compound; method; remark; static dielectric constant
amorphous Hf54Nb27La19 oxide; ML-DFT (r2SCAN); a learned potential made the glass; 21
Ta0.75Ge0.25O2.38 glass; ML-DFT (r2SCAN); a learned potential made the glass; 15
amorphous Ca78Ni22 oxynitride with 30% N; ML-DFT (r2SCAN); a learned potential made the glass; 15
La0.9Hf0.1O1.55 glass; ML-DFT (r2SCAN); a learned potential made the glass; 26
W0.67Sr0.33O2.34 glass; ML-DFT (r2SCAN); a learned potential made the glass; 10
Sn0.56Ga0.34Al0.1O1.78 glass; ML-DFT (r2SCAN); a learned potential made the glass; 13
Al0.8Te0.2O1.6 glass; ML-DFT (r2SCAN); a learned potential made the glass; 10
amorphous Co82Ti18 oxide; ML-DFT (r2SCAN); a learned potential made the glass; 16